Machine-learning estimates for possibly hypothetical materials (not first-principles results)

- Sn2Sc9ZrSb2N3 (P3m1): ML-r²SCAN formation energy -1.23 eV per atom